ML estimates for possibly hypothetical materials (not simulated directly)

With ML-r2SCAN with HSE06's shift, we obtain for amorphous As8Ge1Se91 (remark: a learned potential made the glass; this method failed a lab check) an estimated optical gap E_opt from Tauc extrapolation of 1.48 eV.
With ML-r2SCAN with HSE06's shift, we obtain for amorphous Al83La17 oxide (remark: a learned potential made the glass; this method failed a lab check) an estimated optical gap E_opt from Tauc extrapolation of 6.25 eV.
Calculations on amorphous Ga8Sb47Te45 (at.%) with ML-r2SCAN with HSE06's shift (remark: a learned potential made the glass; this method failed a lab check) yield an estimated optical gap E_opt from Tauc extrapolation of 0.47 eV.
Calculations on amorphous SiO2–Sc2O3–Na2O (55.1 mol% SiO2, 23.9 mol% Sc2O3, 21 mol% Na2O) with ML-r2SCAN with HSE06's shift (remark: a learned potential made the glass; this method failed a lab check) yield an estimated optical gap E_opt from Tauc extrapolation of 5.94 eV.